ML-RPBE predicts that a (20-1)-oriented RhNi₂ surface (Cm, No. 8) has a H adsorption energy (RPBE) of -0.4 eV.
ML-RPBE gives a (211)-oriented La₂AuO₄ surface (Cmce, No. 64) a H adsorption energy (RPBE) of -1.0 eV.
an ML model of the study of adsorption in HSE06+D4 (starting from r2SCAN's structures) gives a (2-1-13)-oriented Cr₆GaAs surface (R-3, No. 148) a H* adsorption energy ΔE_ads (hybrid DFT, HSE06+D4) of -0.9 eV.
an ML model of the study of adsorption in HSE06+D4 (starting from r2SCAN's structures) predicts that a (101)-oriented Pd₄Au₃In surface (P4/mmm, No. 123) has a H* adsorption energy ΔE_ads (hybrid DFT, HSE06+D4) of -0.5 eV.
ML-RPBE gives a (111)-oriented Ba₂Mg₂Ga surface (C2/c, No. 15) a RPBE adsorption energy of N₂ of -0.9 eV.
an ML model of the study of adsorption in HSE06 (starting from r2SCAN's structures) gives a (0001)-oriented Y₅Ge₃C surface (P6₃/mcm, No. 193) a HSE06 adsorption energy of H of -1.1 eV.
ML-RPBE gives the (130) surface of YAu2Ga (Cmcm) a H adsorption energy (RPBE) of -0.1 eV.
an ML model of the study of adsorption in HSE06+D4 (starting from r2SCAN's structures) gives the (301) surface of Pd5Ni4 (I4/mmm) a H* adsorption energy ΔE_ads (hybrid DFT, HSE06+D4) of -0.7 eV.
ML-RPBE gives the (311) surface of ScIr2 (Fd-3m) a H adsorption energy (RPBE) of -0.7 eV.
ML-RPBE gives a (130)-oriented Sc₅ZrIr₆ surface (Cmmm, No. 65) a S adsorption energy (RPBE) of -2.5 eV.
ML-RPBE predicts that a (010)-oriented BeAl₄SbAs₃S surface (Cm, No. 8) has a N adsorption energy (RPBE) of 0.7 eV.
ML-r2SCAN predicts that a (100)-oriented CaLi₃N₄ surface (Pm-3m, No. 221) has an E_ad of F using r²SCAN of -1.6 eV.
an ML model of the study of adsorption in HSE06+D4 (starting from r2SCAN's structures) gives a (001)-oriented Ag₆Pd₅Ge₆ surface (I4/mmm, No. 139) a HSE06-D4 adsorption energy of CO of -0.3 eV.
ML-RPBE gives a (110)-oriented Zn₂TiAl surface (Fm-3m, No. 225) a RPBE adsorption energy of CO of -1.7 eV.
ML-RPBE gives a (211)-oriented Cu₂MgSe surface (Fm-3m, No. 225) a H adsorption energy (RPBE) of 0.0 eV.
ML-RPBE gives the (121) surface of NaAu9Zn3 (Fmm2) an O adsorption energy (RPBE) of 1.3 eV.